Learned estimates of DFT results for possibly hypothetical materials (not first-principles results).

Formula; Symmetry; System; Method; Remark; Result
Cu2 Ir1 Sn3 Ti6; Cm; -; ML-r2SCAN; -; estimated band gap 0.0 eV
MoB3 (molybdenum triboride); P63/mmc; (0001) surface; ML-r2SCAN; -; work function 4.2 eV
K2MgTe4; I-42d; (110) surface, from the bulk band edges; ML-HSE06; -; ionization energy 4.7 eV
TaNiTe3 homobilayer; -; -; ML-r2SCAN+rVV10; this method failed a lab check; work of separation 0.35 J/m²
F7 Ge1 In1; P21; -; ML-r2SCAN; -; estimated band gap 4.3 eV
Rh3Se8 deposited on Si(111); -; -; ML-r2SCAN with HSE06 band edges; this method failed a lab check; electron barrier 0.3 eV
hexagonal BN(0001) covered by NaInSe2(10-14); -; -; ML-r2SCAN+rVV10 with HSE06 band edges; -; valence offset (film less substrate) 1.2 eV
Co(0001) bonded to V-terminated A15-type V3Si(001); -; -; ML-r2SCAN+rVV10; this method failed a lab check; work of separation 4.3 J/m²
Be3Co; P4/mmm; (001) surface; ML-r2SCAN; -; surface energy 2.1 J/m2
Ag2 Te4 Ti1 Tl2; Fmm2; neutral Ag monovacancy (V_Ag), μ_Ag at the Ag-rich limit; ML-r2SCAN+rVV10; -; formation energy 0.5 eV
Mg2 Mn1 O6 Pb1; R3; -; ML-r2SCAN, with HSE06's ε∞; -; static dielectric constant 15
In in Ta at 750 K; -; -; ML-r2SCAN; -; free energy of segregation to grain boundaries -0.3 eV
Ra2EuSbO6; Fm-3m; Si on Ra's site; ML-DD-RSH-CAM; further charges may be stable; transition level above valence band (+1/0) 3.6 eV
Sb4 W1 Zr1; Cm; (20-1) surface; an ML model of the study of adsorption in HSE06+D4 (starting from r2SCAN's structures); -; adsorption energy of CO by HSE06+D4 -1.5 eV
Ba2 Cu2 O11 Tb2 Ti2; P4/mmm; -; ML-r2SCAN; -; hole mass 0.6 m_e
RuGaGe; Pnma; (210) surface; ML-r2SCAN; -; work function 4.6 eV